## BiTiO₄ [P-1, no. 2]
ML-HSE06 results
electronic permittivity: 5.84